Predictions of a model fitted to DFT

ML-r2SCAN run on YZrBi (I4/mmm) finished: Poisson ratio = 0.29
ML-r2SCAN run on BiSeS (P-1, #2) finished: Poisson ratio = 0.27